Predictions of a model fitted to DFT for known or invented materials.

We ran ML-r²SCAN+rVV10 on C₂₈H₂₈N₄O₂S₂ [P-1] and found that its G is 5.3 GPa.